# Estimates from a network trained on simulations

Calculations on MgPd (100) on a HfMo$_{2}$ (110) substrate with ML-r²SCAN+rVV10 yield a contact potential difference V$_{CPD}$ of 0.6 eV.

Calculations on Ti$_{3}$CuSr$_{2}$O$_{9}$ (P4/mmm) with ML-r²SCAN shifted to the HSE06 gap yield a zero-frequency electronic birefringence Δn(0) of 0.04.